Estimates, from a fitted model

The ML-estimated lattice constant a of Ti2.41Zr2.59Sn3 (P63/mcm) is roughly 0.715 nm.